{"formula": "Ag2Tl6Ti6Ta2UO31", "sg": "P-1", "xc": "ML-r2SCAN shifted to the HSE06 gap", "maximum theoretical PV efficiency for a 0.5-micrometer-thick absorber (direct absorption only) [%]": 22.1}
{"formula": "BaPdB2S6", "sg": "R-3", "xc": "ML-r2SCAN shifted to the HSE06 gap", "maximum theoretical PV efficiency for a 0.5-micrometer-thick absorber (direct absorption only) [%]": 26.8}
{"formula": "bismuth gold tin telluride (BiAuSnTe3)", "sg": "P2_1/m", "xc": "ML-r2SCAN shifted to the HSE06 gap + spin-orbit coupling", "maximum theoretical PV efficiency for a 0.5-micrometer-thick absorber (direct absorption only) [%]": 12.8}
{"formula": "barium silver bismuth selenide (Ba2Ag5BiSe6)", "sg": "C2/m", "xc": "ML-r2SCAN shifted to the HSE06 gap + spin-orbit coupling", "maximum theoretical PV efficiency for a 0.5-micrometer-thick absorber (direct absorption only) [%]": 24.5}
{"formula": "strontium manganese zirconium sulfide (Sr2MnZrS5)", "sg": "Cmc2_1", "xc": "ML-r2SCAN+rVV10 shifted to the HSE06 gap", "maximum theoretical PV efficiency for a 0.5-micrometer-thick absorber (direct absorption only) [%]": 17.9}
{"formula": "praseodymium neodymium mercury fluoride (PrNdHgF8)", "sg": "Cmc2_1", "xc": "ML-r2SCAN shifted to the HSE06 gap", "maximum theoretical PV efficiency for a 0.5-micrometer-thick absorber (direct absorption only) [%]": 0.0}
{"formula": "lanthanum yttrium oxide (LaYO3)", "sg": "P2_1/c", "xc": "ML-r2SCAN shifted to the HSE06 gap", "maximum theoretical PV efficiency for a 0.5-micrometer-thick absorber (direct absorption only) [%]": 0.0}
{"formula": "gallium fluoride (GaF2)", "sg": "Pnna", "xc": "ML-r2SCAN+rVV10 shifted to the HSE06 gap", "maximum theoretical PV efficiency for a 0.5-micrometer-thick absorber (direct absorption only) [%]": 0.1}